# Properties predicted by machine learning (not first-principles results)

When Al3 Ga12 Sn1 (Pmmm, No. 47) is calculated with ML-r2SCAN, the L* is 97.